README: all listed values are machine-learned estimates of what the stated method would give and should not be cited as calculations or measurements. Some random noise has been added.

The ML-predicted r2SCAN+rVV10 data give the work of separation (relaxed, with the impurity staying on whichever surface gives the lower energy) for the interface between Sb(0001) and C-ended W2C(110) (ζ-Fe2N structure) containing a sheet density of 1.3e15 Cr atoms per cm² (remark: this method has passed no lab check, and failed one on pairs that react) as 2.69 J/m2.
For B-ended aluminium diboride-type TiB2(0001) covered first with F at a coverage of 1/4 ML and then with Pt(111) (remark: not checked against measurements), we find the ML-predicted r2SCAN interfacial work of separation (both surfaces relaxed, impurity retained by the one that binds it more strongly) to be 1.1 J/m².
Note on the Pd(111)-on-rock salt-type BaO(001) interface carrying 8.0e14 B atoms per square centimetre (remark: this method failed a lab check: a work of adhesion's change between two substrates): relaxed work of separation (impurity left on the energetically preferred surface) with ML-predicted r2SCAN+rVV10 is 3.17 J/m2.
Modelling a single Cr interstitial next to an interstitial Na atom in WS2 (P63/mmc) with ML-predicted HSE06, one finds that the pair binding strength (energy by which the neutral pair lies below its separate neutral constituents) is 0.8 eV.
